Neural-network predictions for materials that may not exist.

Task: estimate the ML-r2SCAN+rVV10 shifted to the HSE06 gap result for triclinic C20H12FeN8Mg (P-1, no. 2).
Answer: photon energy at which the direct absorption coefficient reaches 1 μm⁻¹ 3.13 eV

Task: estimate the ML-r2SCAN+U shifted to the HSE06 gap result for trigonal Ba3MnRuSbO9 (P-3m1, no. 164).
Answer: photon energy at which the direct absorption coefficient reaches 1 μm⁻¹ 1.74 eV